In place of calculations or measurements, all entries below give a machine-learned model's estimate of what the named method would yield. Some random noise has been added.

Using ML-estimated r2SCAN, we find that the segregation energy (final minus initial energy as the dopant leaves the semiconductor interior for the best interface site) for CuSe2 (relaxed from COD 4105298) on Si(001) with an extra Pd atom between lattice sites at the interface (remark: an idealized interface) is -1.1 eV.
With ML-estimated r2SCAN, the segregation energy (negative when the best interface site is more stable than a site inside the semiconductor) for C on the Si sublattice at the Eu/SiGe(001) interface (remark: an idealized interface) is about -1.7 eV.
The ML-estimated r2SCAN result for the segregation energy (dopant energy at the best interface site minus that inside the semiconductor) of an interface between Lu3Si5 and Ge(110) containing Mg at a site normally held by Ge (remark: an idealized interface) is about -1.7 eV.
The ML-estimated r2SCAN number for the interface segregation energy of the Hf3Si2 (U3Si2 type)/Si(001) heterointerface hosting an interstitial Au atom (remark: an idealized interface) is -2.01 eV.
